Crystal; Symmetry; System; Method; Result
In4Ga3P3Se6; F222; at 300 K; ML-DFT (r2SCAN); lattice thermal conductivity without isotope scattering 4.3 W/(m·K)
HfZrRh2Sb2; R3m; -; ML-DFT (r2SCAN); direction-averaged phonon thermal conductivity of the isotopically pure crystal at 300 K from the Boltzmann transport equation with r2SCAN 14.8 W/(m·K)
CdBe2Te3; Cc; at 300 K; ML-r²SCAN+rVV10; lattice thermal conductivity without isotope scattering 8.1 W/(m·K)
rhombohedral LaMoO3; R-3c; temp. 300 K; ML-r²SCAN+U; lattice thermal conductivity without isotope scattering 2.54 W/(m·K)